monolayer SnSe on IrO2(110) | ML-r²SCAN+rVV10 | unrelaxed work of separation: 2.49 J/m²
Mg(0001)–monolayer α-In2Se3 (tetrahedral In down) interface | ML-r²SCAN+rVV10 | unrelaxed work of separation: 1.00 J/m²
NiSi2(110)–monolayer GaSe interface | ML-r²SCAN+rVV10 | unrelaxed work of separation: 0.33 J/m²
graphite–monolayer α-In2Se3 (octahedral In down) interface | ML-r²SCAN+rVV10 | unrelaxed work of separation: 0.32 J/m²